Task: estimate the ML-r²SCAN result for Zn5Si3O [P6_3/mcm, #193].
Answer: electrical resistivity at 300 K 44 μΩ-cm

Q: What does ML-r2SCAN+U give for Ni2BiSnO8 [Cm, #8] (remark: without LO-TO splitting)?
A: The highest-frequency Γ mode without LO–TO splitting is 722 cm⁻¹.

Q: What does an ML model of a learned potential give for melt-quenched amorphous Sb26Se74 (at.%)?
A: The dens. is 5.0 g/cc.

Q: What does ML-r²SCAN give for HfSc2SnC2S [P2_1/m, #11]?
A: The estimated VBM–CBM gap is 0.0 eV.

Q: What does ML-HSE06 + SOC give for In0.4375Ga0.5625As0.9375Sb0.0625/In0.6875Ga0.3125P on GaAs(001) (remark: this method failed a lab check)?
A: The CBO (In0.6875Ga0.3125P relative to In0.4375Ga0.5625As0.9375Sb0.0625) is 0.3 eV.

Q: What does ML-HSE06 give for Zr3V2Se9S6 [C2/m]?
A: The estimated VBM–CBM gap is 0.9 eV.

Task: estimate the ML-r2SCAN+U result for HgZrO3 [R-3].
Answer: CBM effective mass 0.4 m_0

Task: estimate the ML-r²SCAN result for Bi11Pt2Rh [Amm2, #38].
Answer: electrical resistivity at 300 K 69 μΩ-cm

Task: estimate the ML-r2SCANh result for AgErTi2O6 [Pmn2_1, #31].
Answer: ε(0) 74

Q: What does ML-GW (G₀W₀@HSE06) give for KBa2MnFe2Se6(SeH)4 [P1, #1]?
A: The estimated VBM–CBM gap is 1.4 eV.

Task: estimate the ML-r²SCAN result for AlNi4 [Cc, #9].
Answer: estimated VBM–CBM gap 0.0 eV

Task: estimate the ML-r²SCAN result for the (0001) surface of ZrAs [P63/mmc].
Answer: work function 5.0 eV

Q: What does ML-r²SCAN give for amorphous SiO2/HfO2 with an oxide layer of 50% Sr and 50% Sm (remark: a learned potential made the glass; this method failed a lab check; the HfO2 is largely crystalline)?
A: The ΔVth is -0.88 V.

Task: estimate the ML-r²SCAN result for a-HfO2 with a crystalline W3Al overlayer, with 2 O/nm² at the interface (remark: a learned potential made the glass).
Answer: unrelaxed work of separation 3.1 J m-2

Task: estimate the ML-r2SCAN+rVV10 result for ZrZn3Cd2TeS6 [P2_1/m, #11] (at a temperature of 300 K).
Answer: κ_lat without phonon-isotope scattering 3.0 W m-1 K-1

Q: What does ML-r²SCAN give for Sc5Mn3Ga10Sb2 [Fm-3m]?
A: The enthalpy of formation is -0.5 eV per atom.